Properties predicted by machine learning for possibly hypothetical materials.

ML-r2SCAN+D3 run on amorphous Ge11Se89 (remark: a learned potential made the glass) finished: formation energy = 0.00 eV/atom